Surrogate-model predictions

When the (Br_{O}–Ge_{In}) defect complex in bixbyite indium oxide is calculated with surrogate HSE06 (remark: shallow levels aren't counted), the transition level ε(+4/+2) measured from the VBM is 0.1 eV.